Formula, Symmetry, Case, Method, Ionization potential (IP) [eV]
CsSrP, "P4/nmm, no. 129", (103) surface plane, ML-r²SCAN+rVV10, 2.2
SnTc2O8, "P-3, no. 147", (10-10) surface plane, ML-r²SCAN, 7.7
Al4Cr2O9, "P-3c1, no. 165", (01-12) surface plane, ML-r²SCAN, 5.5
LiB3H8, "Pmmn, no. 59", (010) surface plane, ML-r²SCAN+rVV10, 7.6
CaAlCrO4, "Pnma, no. 62", (101) surface plane, ML-r²SCAN, 4.5
CsBiMgTe3, P21/m, (10-2) surface, ML-r²SCAN+rVV10, 4.3
Sr2SnS4, "P2_1/m, no. 11", (102) surface plane, ML-r²SCAN, 5.0
Ca2TeSe, "Cmc2_1, no. 36", (110) surface plane, ML-r²SCAN+rVV10, 5.3